Properties predicted by machine learning

With ML-HSE06, we obtain for Hf24H22ClBrO3 (P1, triclinic) a predicted band gap of 0.11 eV.
With ML-HSE06, we obtain for CoO(SO4) (C2/c, monoclinic) a predicted band gap of 1.34 eV.
Calculations on Cu2ZnGeSe2S2 (Pmn21, orthorhombic) with ML-HSE06 yield a predicted band gap of 1.48 eV.
Calculations on Ge3PbS8NF51 (P-1, triclinic) with ML-HSE06 yield a predicted band gap of 6.20 eV.
Calculations on SrRu(BO3)2 (R-3) with ML-DD-r²SCANH with spin-orbit coupling yield a predicted band gap of 2.84 eV.
Calculations on In4Ga8O15(AsO4)2 (P321) with ML-HSE06 yield a predicted band gap of 3.30 eV.
Calculations on Rb2HTiBr6 (Fm-3m, cubic) with ML-HSE06 yield a predicted band gap of 2.27 eV.
With ML-HSE06, we obtain for K3GeTe3 (C2/m, monoclinic) a predicted band gap of 2.01 eV.
With ML-DD-r²SCANH with spin-orbit coupling, we obtain for Al2Cu5AuS6 (R3m) a predicted band gap of 2.05 eV.
With ML-DD-r²SCANH with spin-orbit coupling, we obtain for MgIn10Te10S6 (R3m, rhombohedral) a predicted band gap of 1.00 eV.
With ML-HSE06, we obtain for Np2Ge6Te9S7 (P213) a predicted band gap of 1.46 eV.
With ML-HSE06, we obtain for Ag2Si2O5 (Ccc2, orthorhombic) a predicted band gap of 2.95 eV.